Task: estimate the ML-r2SCAN result for the a-SiO2/a-HfO2 interface with Tb–Te oxide interlayer (cation ratio 75:25) (remark: a learned potential made the glass; this method failed a lab check; the HfO2 is largely crystalline).
Answer: threshold shift -0.43 V

Q: What does ML-r2SCAN give for a (110)-oriented surface of orthorhombic AlY4Se3 in Cmmm?
A: The adsorption energy of H by r2SCAN is -0.8 eV.

Task: estimate the ML-r2SCAN+rVV10 result for bilayer HfNCl (remark: this method failed a lab check).
Answer: work of separation 0.25 J/m²

Task: estimate the ML model of the study of adsorption in HSE06+D4 (starting from r2SCAN's structures) result for a (112)-oriented surface of tetragonal Al2LiSi in I-4m2.
Answer: adsorption energy of O by HSE06+D4 -1.9 eV

Task: estimate the ML-r2SCAN with HSE06 band edges result for a Re vacancy in orthorhombic ReTe2 in Pnnm (remark: further charges may be stable).
Answer: transition level above valence band (0/-1) 0.4 eV

Task: estimate the ML-r2SCAN+rVV10 result for Pm-3m Ti3AlC(100) on Pnma FeB(110) (remark: this method failed a lab check).
Answer: work of separation 4.2 J/m²

Task: estimate the ML-HSE06+D3 result for monoclinic Ir2Na2Se3S in P21.
Answer: estimated band gap 1.9 eV

Q: What does ML-r2SCAN give for SiCO4 in Pnma?
A: The shear modulus is 29 GPa.

Q: What does ML-r2SCAN+rVV10 with HSE06 band edges give for a substitutional C impurity at the Sb site in hexagonal Ca3Ba3Sb2N2 in P63/mmc (remark: further charges may be stable)?
A: The transition level above valence band (+1/0) is 0.3 eV.

Task: estimate the ML-HSE06 result for a N self-interstitial in triclinic Ga11O15N in P1 (remark: further charges may be stable).
Answer: transition level above valence band (+1/0) 2.1 eV

Q: What does ML-r2SCAN give for tetragonal GaRu2Sc3 in P4/mmm?
A: The shear modulus is 59 GPa.

Q: What does ML-r2SCAN+rVV10 give for tetragonal AlZn3Sb3 in P42/nmc?
A: The estimated band gap is 0.0 eV.